bilayer TiTeS was studied in ML-r2SCAN+rVV10 (remark: this method failed a lab check), where its interlayer separation energy equals 0.32 J m-2.
Within ML-r2SCAN+rVV10, a stack of two SbPd2Br3 monolayers (remark: this method failed a lab check) is found to have an interlayer separation energy of 0.30 J m-2.
Within ML-r2SCAN+rVV10, bilayer LiOH (remark: this method failed a lab check) is found to have an interlayer separation energy of 0.31 J m-2.
Within ML-r2SCAN+rVV10, bilayer Ta2NiSe6 (remark: this method failed a lab check) is found to have an interlayer separation energy of 0.34 J m-2.